Im-3m Li(110) on P4/nmm LaSF(001); ML-r2SCAN+rVV10 (remark: this method failed a lab check); W_sep: 1.0 J/m2
Pnma NdRhO3(100) on Fd-3m CoCr2O4(100); ML-r2SCAN+rVV10 (remark: this method failed a lab check); W_sep: 3.8 J/m2
cadmium telluride (110) deposited on lead(111); ML-r2SCAN+rVV10 (remark: this method failed a lab check); W_sep: 0.6 J/m2
rhombohedral copper aluminum oxide (011̄2) deposited on iron palladium (101); ML-r2SCAN+rVV10 (remark: this method failed a lab check); W_sep: 1.7 J/m2
ruthenium dioxide (110) deposited on Ta₃AlC₂(0001); ML-r2SCAN+rVV10 (remark: this method failed a lab check); W_sep: 4.9 J/m2
potassium phosphide (0001) deposited on ScAuSn(110); ML-r2SCAN+rVV10 (remark: this method failed a lab check); W_sep: 0.9 J/m2
AlGaAs₂(001) [zincblende (100)] deposited on Y₃TaO₇(010); ML-r2SCAN+rVV10 (remark: this method failed a lab check); W_sep: 1.0 J/m2
Fm-3m Pt(111) on Pm-3m ScPd3(110), fit 3; ML-r2SCAN+rVV10 (remark: this method failed a lab check); W_sep: 4.2 J/m2
calcium oxide (100) deposited on copper gallium sulfide (101), coincidence cell 2; ML-r2SCAN+rVV10 (remark: this method failed a lab check); W_sep: 0.6 J/m2
R-3c AlF3(10-14) on Pnma SrCO3(001); ML-r2SCAN+rVV10 (remark: this method failed a lab check); W_sep: 1.0 J/m2
niobium(110) deposited on SrAu₂O₄(100), coincidence cell 2; ML-r2SCAN+rVV10 (remark: this method failed a lab check); W_sep: 6.2 J/m2
P63/mmc TaS2(0001) on Ibam Na3AgO2(001); ML-r2SCAN+rVV10 (remark: this method failed a lab check); W_sep: 0.9 J/m2
platinum(100) deposited on rhodium(111), coincidence cell 2; ML-r2SCAN+rVV10 (remark: this method failed a lab check); W_sep: 4.9 J/m2
ruthenium(101̄1) deposited on Sr₂PdO₃(001); ML-r2SCAN+rVV10 (remark: this method failed a lab check); W_sep: 1.3 J/m2
magnesium antimonate (101) deposited on Rb₂PtS₂(001); ML-r2SCAN+rVV10 (remark: this method failed a lab check); W_sep: 0.8 J/m2
P-62m TaN(10-11) on Pnma Ca2Sn(001); ML-r2SCAN+rVV10 (remark: this method failed a lab check); W_sep: 1.8 J/m2
R-3m Ti8C5(01-12) on Cmcm Ta3N5(110); ML-r2SCAN+rVV10 (remark: this method failed a lab check); W_sep: 3.2 J/m2
P-3m1 MgI2(0001) on P21/c HfO2(10-1), fit 2; ML-r2SCAN+rVV10 (remark: this method failed a lab check); W_sep: 0.3 J/m2
tetragonal barium titanate (100) deposited on silver aluminum selenide (101); ML-r2SCAN+rVV10 (remark: this method failed a lab check); W_sep: 1.0 J/m2
F-43m ScAuSn(110) on F-43m GaAs(110), fit 3; ML-r2SCAN+rVV10 (remark: this method failed a lab check); W_sep: 1.4 J/m2
FeNi₃(100) deposited on Ta₂Se₃(101̄); ML-r2SCAN+rVV10 (remark: this method failed a lab check); W_sep: 1.7 J/m2
Ta₂Ni(110) deposited on magnesium telluride (101̄0); ML-r2SCAN+rVV10 (remark: this method failed a lab check); W_sep: 1.9 J/m2
Pm-3m RbCaF3(100) on R-3 BaSnF6(11-20); ML-r2SCAN+rVV10 (remark: this method failed a lab check); W_sep: 0.6 J/m2
ceria(111) deposited on indium phosphide (110); ML-r2SCAN+rVV10 (remark: this method failed a lab check); W_sep: 0.9 J/m2
Im-3m Na(100) on I4/mmm SnF4(001); ML-r2SCAN+rVV10 (remark: this method failed a lab check); W_sep: 2.6 J/m2
P42/mnm ZnF2(110) on F-43m DyNiSb(100); ML-r2SCAN+rVV10 (remark: this method failed a lab check); W_sep: 1.2 J/m2
nickel titanate (0001) deposited on Bi₂Te₂Se(0001), coincidence cell 2; ML-r2SCAN+rVV10 (remark: this method failed a lab check); W_sep: 0.5 J/m2
beryllium oxide (101̄0) deposited on tungsten disulfide (0001); ML-r2SCAN+rVV10 (remark: this method failed a lab check); W_sep: 0.4 J/m2
I4/mcm Mo5Si3(110) on Pnma BaI2(101); ML-r2SCAN+rVV10 (remark: this method failed a lab check); W_sep: 0.9 J/m2
hafnium trisulfide (001) deposited on yttrium oxyfluoride (0001); ML-r2SCAN+rVV10 (remark: this method failed a lab check); W_sep: 0.3 J/m2
gadolinium aluminate (001) deposited on CZTSe(100); ML-r2SCAN+rVV10 (remark: this method failed a lab check); W_sep: 0.7 J/m2
Rb₂CaH₄(001) deposited on chlorine(100) [Fm3̄m]; ML-r2SCAN+rVV10 (remark: this method failed a lab check); W_sep: 0.4 J/m2